According to ML-r²SCAN, Zn2SnGeN4 (space group Pmn21, No. 31) (at 300 K) has an isotopically pure κ_ph of 51 W/mK. According to ML-r²SCAN, amorphous Si–Al–Ti–O (26 at.% Si, 5.5 at.% Al, 2.7 at.% Ti and 65.8 at.% O) (remark: a learned potential made the glass) has a formation energy per atom (ΔE_f) of -2.95 eV per atom. At the ML-r2SCAN+rVV10, averaged at 300 K level, Rb3ScV2O8 (space group P-3m1) shows a mean hole effective mass m_h* of 3.5 m_0. According to ML-r2SCAN and r2SCAN+rVV10, InSbSe (space group Pm, No. 6) has a static dielectric constant ε_0 of 10.1.